These calculated values have been blurred a little, so none is exact

baddeleyite-type HfO2, hafnium-site magnesium adjacent to an interstitial copper atom; approximate HSE06 hybrid DFT; binding energy (positive if they attract) (Mg_Hf(-2) + Cu_i(+2) → Mg_Hf–Cu_i(0)): 1.58 eV